Estimated by a model fitted to DFT

With ML-estimated r2SCAN+rVV10, we obtain for Pm-3m YbPd(110) on R-3m Bi(0001) an interfacial work of separation of 1.17 J/m2.
With ML-estimated r2SCAN+rVV10, we obtain for the titanium aluminide (101)/bixbyite-structured indium oxide (110) interface (remark: this method failed a lab check: a work of adhesion's change between two substrates) an interfacial work of separation of 2.96 J/m2.
Calculations on Fm-3m Pb(111) on Cmcm DyCl3(010) with ML-estimated r2SCAN+rVV10 (remark: this method failed a lab check: work of separation) yield an interfacial work of separation of 0.33 J/m2.
With ML-estimated r2SCAN+rVV10, we obtain for a cubic barium selenide (100)/trigonal lanthanum oxide (0001) junction an interfacial work of separation of 0.64 J/m2.
With ML-estimated r2SCAN+rVV10, we obtain for the thallium(0001)/Ca-terminated calcium titanate (010) interface (remark: this method failed a lab check: a work of adhesion's change between two substrates) an interfacial work of separation of 0.48 J/m2.
With ML-estimated r2SCAN+rVV10, we obtain for P63/mmc InGaO3(0001) on Ibam SiS2(100) an interfacial work of separation of 0.16 J/m2.
With ML-estimated r2SCAN+rVV10, we obtain for a cubic trivanadium silicide (100)/orthorhombic iridium monosilicide (101) junction an interfacial work of separation of 4.5 J/m2.
With ML-estimated r2SCAN+rVV10, we obtain for a bct indium(101)/hexagonal chromium antimonide (0001) junction an interfacial work of separation of 1.24 J/m2.
With ML-estimated r2SCAN+rVV10, we obtain for Pm-3m ThRh3(100) on I-42d CuInSe2(101) (remark: this method failed a lab check: work of separation) an interfacial work of separation of 2.89 J/m2.
Calculations on a tetragonal manganese aluminum (001)/tetragonal hafnium dihydride (101) junction with ML-estimated r2SCAN+rVV10 yield an interfacial work of separation of 2.88 J/m2.
Calculations on R-3m Sb(0001) on R-3m B(10-11) with ML-estimated r2SCAN+rVV10 (remark: this method failed a lab check: work of separation) yield an interfacial work of separation of 1.86 J/m2.
With ML-estimated r2SCAN+rVV10, we obtain for a cubic HfRu(100)/tetragonal zinc fluoride (110) junction (remark: this method failed a lab check: work of separation) an interfacial work of separation of 2.91 J/m2.
Calculations on a monoclinic Nb2Se(001)/rhombohedral indium monoselenide (0001) junction with ML-estimated r2SCAN+rVV10 (remark: this method failed a lab check: work of separation) yield an interfacial work of separation of 0.45 J/m2.
Calculations on Fm-3m NbC(100) on Pmn21 Cu2HgSiS4(110) with ML-estimated r2SCAN+rVV10 (remark: this method failed a lab check: work of separation) yield an interfacial work of separation of 0.73 J/m2.
Calculations on I-42d AgAlSe2(101) on I4/mmm La2O2Te(103) with ML-estimated r2SCAN+rVV10 yield an interfacial work of separation of 0.75 J/m2.
Calculations on a hexagonal hafnium(10-10)/tetragonal pentamolybdenum trisilicide (100) junction with ML-estimated r2SCAN+rVV10 yield an interfacial work of separation of 4.51 J/m2.
Calculations on a monoclinic niobium diarsenide (10-1)/hexagonal Mo2GaC(0001) junction with ML-estimated r2SCAN+rVV10 yield an interfacial work of separation of 3.22 J/m2.
With ML-estimated r2SCAN+rVV10, we obtain for the aluminum(111)/niobium nitride (001) interface (remark: this method has passed no lab check, and failed one on pairs that react) an interfacial work of separation of 1.76 J/m2.
Calculations on a cubic V3Ge(110)/orthorhombic CaAg(001) junction with ML-estimated r2SCAN+rVV10 yield an interfacial work of separation of 2.3 J/m2.
Calculations on a hexagonal LaCu2(10-11)/orthorhombic Ge2ON2(100) junction with ML-estimated r2SCAN+rVV10 (remark: this method failed a lab check: work of separation) yield an interfacial work of separation of 3.41 J/m2.
With ML-estimated r2SCAN+rVV10, we obtain for an orthorhombic palladium monogermanide (101)/cubic barium telluride (100) junction (remark: this method failed a lab check: work of separation) an interfacial work of separation of 0.94 J/m2.
With ML-estimated r2SCAN+rVV10, we obtain for a tetragonal cobalt distannide (101)/rhombohedral lithium tantalate (11-20) junction (remark: this method failed a lab check: work of separation) an interfacial work of separation of 0.64 J/m2.
Calculations on an orthorhombic copper diselenide (010)/rhombohedral antimony(0001) junction with ML-estimated r2SCAN+rVV10 yield an interfacial work of separation of 0.41 J/m2.
Calculations on an orthorhombic RuGa2(001)/zinc-blende silver iodide (111)A junction with ML-estimated r2SCAN+rVV10 yield an interfacial work of separation of 0.95 J/m2.